Neural-network predictions for known or invented materials (not simulated directly).

Formula & Functional & Remark & Hole barrier from the first layer into the second [eV] \\
\hline
In0.25Ga0.75P0.3125Sb0.6875/AlxGa1−xSb (x = 0.5) interface (substrate: InP(001)) & ML-HSE06 + spin-orbit coupling & this method failed a lab check & -0.06 \\
In0.3125Al0.4375Ga0.25As0.625Sb0.375/InAs0.3125P0.6875 on GaSb(001) & ML-HSE06 + spin-orbit coupling & this method failed a lab check & 0.33 \\